Surrogate-model predictions for possibly hypothetical materials:

Q: What does ML-r²SCAN with HSE06's shift give for amorphous Ge<sub>86</sub>P<sub>14</sub> (remark: a learned potential made the glass; this method failed a lab check)?
A: The estimated Tauc gap is 0.48 eV.

Q: What does ML-LDA give for YNb7 (I4/mmm)?
A: The shear modulus is 27.6 GPa.

Task: estimate the ML-r2SCAN result for Fe<sub>3</sub>PdPt<sub>2</sub> (Imma).
Answer: shear modulus 84 GPa

Task: estimate the ML-r2SCAN result for ZnSiSnPd (C2/m).
Answer: plasma frequency 5.57 eV

Q: What does ML-r2SCAN give for BaDy<sub>2</sub>O<sub>4</sub> (Pnma)?
A: The static permittivity is 18.1.

Q: What does ML-HSE06 + spin-orbit coupling give for the interface of AlAsP (P content 62.5%) with AlGaAs (Al content 75%) grown on Al<sub>0.875</sub>Ga<sub>0.125</sub>As(001) (remark: this method failed a lab check)?
A: The hole barrier from the first layer into the second is -0.33 eV.

Task: estimate the ML-r²SCAN+rVV10 result for monolayer GaTe in contact with ZrSiSe.
Answer: unrelaxed work of separation 0.28 J/m²

Q: What does ML-r2SCAN give for Y<sub>2</sub>Cr<sub>2</sub>Si<sub>2</sub>C (Pmmm)?
A: The estimated band gap is 0.00 eV.

Task: estimate the ML-r²SCAN+rVV10 result for bilayer CrAgAs2Se6 (remark: this method failed a lab check).
Answer: work of separation 0.298 J/m²

Q: What does ML-PBEsol give for CoGe<sub>2</sub>Ba<sub>3</sub> (P-3m1)?
A: The bulk modulus is 30.8 GPa.

Q: What does ML-HSE06 give for IrPCl<sub>2</sub> (P3m1)?
A: The electronic permittivity is 5.69.

Task: estimate the ML-r²SCAN+rVV10 result for Ba<sub>3</sub>Ge<sub>4</sub>Se<sub>9</sub> (P2<sub>1</sub>/m).
Answer: mean electron mass 0.83 m_e

Q: What does ML-r2SCAN give for Zn<sub>2</sub>PbF<sub>8</sub> (C2/m)?
A: The mean electron mass is 0.58 m_e.

Task: estimate the ML-HSE06 result for Sr<sub>3</sub>In<sub>2</sub>Si<sub>3</sub>As<sub>8</sub> (P-4).
Answer: estimated band gap 1.09 eV

Q: What does ML-HSE06 give for the (101) surface of CdFe(SeO4)2 (C2/m) (from the bulk band edges)?
A: The ionization energy is 6.98 eV.

Q: What does ML-r²SCAN+rVV10 give for a (001)-oriented surface of YPS<sub>4</sub> (P-1)?
A: The surface energy is 0.12 J/m2.